A fitted model's guesses for possibly hypothetical materials (not simulated directly):

According to ML-DFT-HSE06, amorphous Ge10As90 (remark: a learned potential made the glass) has a predicted gap without tail states of 1.73 eV.
At the ML-r²SCAN with hybrid band edges level, amorphous B0.6Si0.4O1.7 on Si (remark: a learned potential made the glass; this method failed a lab check) shows an electron barrier of 3.57 eV.
According to ML-DFT-r2SCAN, a (112̄2) slab of NbTiYO₆ (P3̄1c) (from the bulk band edges) has an ionization energy of 7.48 eV.
At the ML-HSE06 + SOC level, Mg0.3125Zn0.6875O/In0.125Al0.375Ga0.5As on GaN(10−10) (remark: this method failed a lab check) shows a hole barrier from the first layer into the second of -1.12 eV.
At the ML-DFT-r2SCAN level, PdTb₂S₂ (F4̄3m) shows a shear modulus of 31.1 GPa.
According to ML-r²SCAN and PBEsol+U, Cs2Rb2MgZnGe2Te8 (P2/c) has a static dielectric constant of 10.9.
According to ML-DFT-r2SCAN, (Al₂O₃)₀.₄(Ta₂O₅)₀.₃₃₉(GeO₂)₀.₂₆₁ glass (remark: a learned potential made the glass) has a static dielectric constant of 11.3.
According to ML-DFT-r2SCAN, TaZr₂N₃ (I4/mmm) has a predicted band gap of 0.00 eV.
According to ML-HSE06 + SOC, the In₀.₀₆₂₅Ga₀.₉₃₇₅As₀.₈₁₂₅P₀.₁₈₇₅/Al₀.₃₁₂₅Ga₀.₆₈₇₅As interface, pseudomorphic on InP(001) (remark: this method failed a lab check) has an electron barrier from the first layer into the second of 0.23 eV.
According to ML-DFT-r2SCAN, In₃Nb₂Ti₄ (C2/m) has a plasma frequency of 1.87 eV.
According to ML-r²SCAN+rVV10, SnZrGe₂Se₆ (P312) has a mean electron effective mass of 1.07 m_e.
According to ML-r²SCAN+rVV10, Sn(100) on LaPO4(001) (monazite structure) (remark: this method failed a lab check) has a work of separation of 0.46 J/m².
According to ML-HSE06 + SOC, the In₀.₄₃₇₅Ga₀.₅₆₂₅Sb/In₀.₅Al₀.₅As interface, pseudomorphic on AlAs₀.₈₁₂₅P₀.₁₈₇₅(001) (remark: this method failed a lab check) has a hole barrier from the first layer into the second of 1.44 eV.
At the ML-r²SCAN+U and HSE06 level, Mn₂Ti₃Li₄Ge₃O₁₆ (R3̄m) shows a static dielectric constant of 21.8.
According to ML-r²SCAN+rVV10, In₅Se₆ (C2/m) has a bulk modulus of 54 GPa.
According to ML-DFT-HSE06, a (0 0 1) slab of WBa₂O₅ (Pnma) (from the bulk band edges) has an ionization energy of 4.67 eV.